Estimated by a model fitted to DFT

{"formula": "MgO", "case": "carbon atom occupying a magnesium lattice site neighboring a vacancy on the magnesium sublattice (C_Mg–V_Mg)", "xc": "ML-predicted HSE06", "remark": "shallow levels aren't counted", "(4-/3-) thermodynamic transition level below the conduction band edge [eV]": 0.01}